formula & symmetry & theory & result \\
\hline
Ti11AgSe6S10(60-1) & C2/m & ML-r2SCAN+rVV10 & half the trace of the surface stress tensor (tensile positive) 0.47 N/m \\
AuPSeS3 & P1 & ML-DFT (r2SCAN) & hole Fröhlich parameter αh 0.53 \\
NdGa2O4Cl & P4/mmm & ML-r2SCAN shifted to the HSE06 gap & ordinary refractive index at 589 nm 1.93 \\
Ca12Al3V8Ag21 & P1 & ML-DFT (r2SCAN) & spectral reflectance R(λ) at 633 nm 59.3 % \\